| Compound | Space group | Functional | Remark | Result |
|---|---|---|---|---|
| Al2O3 covered by Ti3Ba | - | ML-DFT-r2SCAN | a learned potential made the glass; this method failed a lab check | effective work function 3.2 eV |
| AlCo16Si31Ir16 | P-43m, #215 | ML-DFT-HSE06 | - | estimated band gap 0.0 eV |